compound, method, remark, electron barrier from the first layer into the second [eV]
"β-Al0.75In0.25GaO3/β-Al0.5In0.25Ga1.25O3, coherently strained to (010)-oriented β-Al1.25Ga0.75O3", an ML model of a dielectric-dependent hybrid with spin–orbit coupling, this method failed a lab check, -0.30
K0.5Ag0.5SbO3/Sr0.5Ca0.5Sn0.25Ti0.75O3 on YInO3(001), an ML model of a dielectric-dependent hybrid with spin–orbit coupling, this method failed a lab check, 2.26
SrGeO3/KTa0.5Nb0.5O3 on Ba0.5Pb0.5TiO3(001), an ML model of a dielectric-dependent hybrid with spin–orbit coupling, this method failed a lab check, 0.91
"β-AlIn0.5Ga0.5O3/β-Al1.5In0.25Ga0.25O3, coherently strained to (−201)-oriented β-Al0.75In0.25GaO3", an ML model of a dielectric-dependent hybrid with spin–orbit coupling, this method failed a lab check, 0.69